Neural-network predictions for materials that may not exist (not first-principles results).

According to ML-r2SCAN, RhIr4Au5 (P4/mmm) has a ħω_p,min of 4.25 eV. At the ML-r2SCAN level, Nb4Sn2BN (P-3m1) shows a ħω_p,min of 3.39 eV. At the ML-r2SCAN level, ScZn2Mn (P4/mmm) shows a ħω_p,min of 4.22 eV. At the ML-r2SCAN level, CaZn2GaCuAu (P-3m1) shows a ħω_p,min of 4.18 eV.